Approximate values from a learned model for possibly hypothetical materials (not first-principles results):

(0001) Au3Zr2Br9 surface in P63/mmc, from the bulk band edges
functional: ML-HSE06
ionization potential: 6.33 eV

BAsO4 in Imma, (100) surface, from the bulk band edges
functional: ML-HSE06
ionization potential: 10.65 eV

(1 0 1) Li3Ca5Be10Fe3N14 surface in Pmm2, from the bulk band edges
functional: ML-r²SCAN
ionization potential: 3.20 eV

(0 1 0) GaVO4 surface in C2/m, from the bulk band edges
functional: ML-HSE06
ionization potential: 8.14 eV

(1 -1 0) La3Bi2Cl15 surface in P-1, from the bulk band edges
functional: ML-HSE06
ionization potential: 8.26 eV

(0 0 1) Cs4CoAs2S8 surface in P-1, from the bulk band edges
functional: ML-HSE06
ionization potential: 4.91 eV

(1 1 0) Sn3N4 surface in I-43d, from the bulk band edges
functional: ML-r²SCAN
ionization potential: 5.91 eV

(1 1 1) Na2CaCdAs2 surface in Pmc21, from the bulk band edges
functional: ML-HSE06
ionization potential: 3.13 eV

(10-11) Ba2AlTaO6 surface in R-3m, from the bulk band edges
functional: ML-r²SCAN
ionization potential: 4.67 eV

Ca2Zr3O8 in C2/m, (10-1) surface, from the bulk band edges
functional: ML-HSE06
ionization potential: 7.47 eV

(1 0 0) Cu2CdGeSe2S2 surface in C2, from the bulk band edges
functional: ML-HSE06
ionization potential: 5.37 eV

C13H9NO2 in P21, (100) surface, from the bulk band edges
functional: ML-HSE06
ionization potential: 5.70 eV

(0001) K4V2O7 surface in P-3m1, from the bulk band edges
functional: ML-r²SCAN
ionization potential: 5.48 eV

Sc2H2BrCl3 in P3m1, (10-11) surface, from the bulk band edges
functional: ML-HSE06
ionization potential: 7.70 eV

(0001) Cs3Er(AsO4)2 surface in P-3m1, from the bulk band edges
functional: ML-r²SCAN
remark: 4f levels left out
ionization potential: 5.35 eV

(1 1 -1) InAl15Si8Se8 surface in C2, from the bulk band edges
functional: ML-r²SCAN
ionization potential: 5.29 eV

CuSn4GeP2O12 in C2/c, (010) surface, from the bulk band edges
functional: ML-r²SCAN
ionization potential: 5.80 eV

(0 1 1) Ca4CdS5 surface in Immm, from the bulk band edges
functional: ML-HSE06
ionization potential: 5.63 eV

(1 0 0) FeSe2 surface in Pnnm, from the bulk band edges
functional: ML-HSE06
ionization potential: 5.80 eV

(0 1 0) OsSi15C16 surface in Cm, from the bulk band edges
functional: ML-HSE06
ionization potential: 5.66 eV

(1 0 -1) CaNb2O6 surface in C2/m, from the bulk band edges
functional: ML-r²SCAN
ionization potential: 7.61 eV

SrBaF4 in I4/mcm, (100) surface, from the bulk band edges
functional: ML-HSE06
ionization potential: 8.91 eV

Y3IrO6 in R-3, (3-1-21) surface, from the bulk band edges
functional: ML-HSE06
ionization potential: 4.92 eV

(0001) Fe3RhO6 surface in R3, from the bulk band edges
functional: ML-r²SCAN
ionization potential: 4.99 eV